Formula, Space group, Theory, Remark, Highest optical phonon frequency at Γ [cm^-1]
BaCuAlP2, Cmme, ML-r2SCANh, without LO-TO splitting, 430
In2CrS4, Imma, ML-DFT (r2SCAN), without LO-TO splitting, 343
La2BaMnO6, R-3, ML-PBEsol+U, without LO-TO splitting, 652
selenium disulphide (SeS2), P42/mbc, ML-r2SCAN+rVV10, without LO-TO splitting, 468